Calculated results with some random noise added

The Si-F pair (Si<sub>Hf</sub>–F<sub>i</sub>) in monoclinic HfO<sub>2</sub> was studied in approximate HSE06 (remark: Si_Hf–F_i(+2) can rearrange into a lower defect; Si_Hf–F_i can rearrange into a lower defect; the host may rearrange around Si_Hf–F_i(+2); F_i(+1) can rearrange into a lower defect; F_i can rearrange into a lower defect), where its binding energy (positive if they attract) (Si_Hf(+1) + F_i(+1) → Si_Hf–F_i(+2)) equals 0.2 eV.